orthorhombic Hf3CN (space group Cmcm)
functional: ML-DFT (r2SCAN)
volume-specific absorption cross-section σ_abs/V of a small sphere in H₂O (400–700 nm): 18.1 μm²/μm³

Y6Bi2As3Se (space group C2/m)
functional: ML-r2SCAN+rVV10
volume-specific absorption cross-section σ_abs/V of a small sphere in H₂O (400–700 nm): 10.6 μm²/μm³

ZrRh2Al5 (space group I4/mmm)
functional: ML-DFT (r2SCAN)
volume-specific absorption cross-section σ_abs/V of a small sphere in H₂O (400–700 nm): 13.3 μm²/μm³

monoclinic Sn4PtRh2 (space group C2/m)
functional: ML-DFT (r2SCAN)
volume-specific absorption cross-section σ_abs/V of a small sphere in H₂O (400–700 nm): 14.3 μm²/μm³

orthorhombic LaMn2As (space group Cmcm)
functional: ML-DFT (r2SCAN)
volume-specific absorption cross-section σ_abs/V of a small sphere in H₂O (400–700 nm): 14.8 μm²/μm³

tetragonal Ir11AgGa4Ti2Sc2 (space group P4/nmm)
functional: ML-DFT (r2SCAN)
volume-specific absorption cross-section σ_abs/V of a small sphere in H₂O (400–700 nm): 9.5 μm²/μm³

rhombohedral Zr2NiTe2 (space group R-3m)
functional: ML-DFT (r2SCAN)
volume-specific absorption cross-section σ_abs/V of a small sphere in H₂O (400–700 nm): 11.6 μm²/μm³

tetragonal Ga3Ir4TaLa2 (space group P-4m2)
functional: ML-DFT (r2SCAN)
volume-specific absorption cross-section σ_abs/V of a small sphere in H₂O (400–700 nm): 12.1 μm²/μm³

monoclinic Ir2Ga2InZn3Sr2 (space group Pm)
functional: ML-DFT (r2SCAN)
volume-specific absorption cross-section σ_abs/V of a small sphere in H₂O (400–700 nm): 21.5 μm²/μm³

orthorhombic Bi2Ta3LaTe12 (space group Amm2)
functional: ML-r2SCAN+rVV10
volume-specific absorption cross-section σ_abs/V of a small sphere in H₂O (400–700 nm): 12.1 μm²/μm³

CaLa4Co2 (space group P-1)
functional: ML-DFT (r2SCAN)
volume-specific absorption cross-section σ_abs/V of a small sphere in H₂O (400–700 nm): 18.0 μm²/μm³

orthorhombic PdMgLiSb (space group Pmn21)
functional: ML-DFT (r2SCAN)
volume-specific absorption cross-section σ_abs/V of a small sphere in H₂O (400–700 nm): 9.7 μm²/μm³